# A fitted model's guesses for known or invented materials (not first-principles results)

compound, space group, system, theory, remark, result
(0 1 0) ordered Mg0.5Zn0.5Ti5O11 surface, Pnma, from the bulk band edges, ML-hybrid DFT (HSE06), -, ionization energy 8.03 eV
ordered Mg0.25Zn0.75Te, P-43m, vacancy on the Te sublattice, ML-r²SCAN with HSE06 band edges, further charges may be stable, transition level above valence band (0/-1) 1.80 eV
Sb7CBr6Cl6, R32, -, ML-r²SCAN+rVV10, -, bulk modulus 13.7 GPa
amorphous Sn0.54Si0.2In0.2Ga0.06Ox, -, -, ML-r²SCAN+rVV10, a learned potential made the glass, density 5.74 g/cm³
W3TeSe5, Cmc21, Na in an interstitial position, "an ML model of the study of a defect (r²SCAN+rVV10, against HSE06's band edges)", further charges may be stable, "defect's formation energy in mid-gap, under the growth that favours it 1.54 eV"
WMoGe4, P4/mmm, (102) surface, ML-DFT (r2SCAN), -, work function 4.50 eV
amorphous SiO2/HfO2 gate stack with 50% Ho–50% Tl oxide dipole layer, -, -, ML-DFT (r2SCAN), a learned potential made the glass; this method failed a lab check; the HfO2 is largely crystalline, threshold shift -0.776 V
AlCo4Ir2Pt2, P63/m, -, ML-DFT (r2SCAN), -, formation energy -0.21 eV per atom
"amorphous Si-Al-Ca-O-N (cation ratio Si:Al:Ca = 54:29:17, N/(N+O) = 0.22)", -, -, ML-r²SCAN+rVV10, a learned potential made the glass, density 2.78 g/cm³
URh2Tl3S6, C2/m, -, ML-DFT (r2SCAN), -, electron effective mass 0.71 electron masses
InNbO4 (indium niobate), P2/c, "neutral vacancy on the Nb sublattice, Nb-rich", ML-DFT (r2SCAN), -, formation energy 15.36 eV
Zr2RhIn8, P4/mmm, "In and Rh on each other's sites, charge: 0", ML-DFT (r2SCAN), -, energy to exchange two nearby atoms 2.05 eV
ScSn2/ZnS(001) interface, -, -, ML-r²SCAN with HSE06 band edges, this method failed a lab check, electron barrier 0.83 eV
Ni8Co2Nd3As14, I4/mmm, -, ML-DFT (r2SCAN), -, shear modulus 56 GPa
AuWCrAl4Ti, I4/m, -, ML-DFT (r2SCAN), -, formation energy -0.25 eV per atom
Ca2Ta4C5, P-3m1, (01-11) surface, an ML model of the study of adsorption in HSE06+D4 (starting from r²SCAN's structures), -, adsorption energy of Cl by HSE06+D4 -2.81 eV
amorphous TaTiOx (Ta:Ti = 96:4), -, -, ML-r²SCAN+rVV10, a learned potential made the glass, formation energy -3.03 eV/atom
InCa3TlTe4, P3m1, vacancy on the Tl sublattice, ML-DD-RSH-CAM, further charges may be stable, transition level above valence band (+1/0) 0.01 eV
"amorphous Co–Fe–Ta–B (69 at.% Co, 14 at.% Fe, 6 at.% Ta and 11 at.% B)", -, -, ML-DFT (r2SCAN), a learned potential made the glass, density 9.28 g/cm³
MgAsSe3, R-3, -, ML-r²SCAN+rVV10, -, formation energy -0.60 eV per atom
Ni(NO3)2 (nickel nitrate), P21/c, -, ML-DFT (r2SCAN), -, shear modulus 20.9 GPa
(0001) Co3Fe2Ge surface, P-3m1, -, ML-RPBE, -, adsorption energy of N by RPBE -0.34 eV
Cr2LaKO8, P21/c, -, ML-DFT (r2SCAN), -, mean lattice thermal conductivity with one isotope of each element at 300 K by the Boltzmann equation in r2SCAN 0.93 W/(m K)
Sc4Te4Se, C2/m, -, ML-DFT (r2SCAN), -, shear modulus 35.1 GPa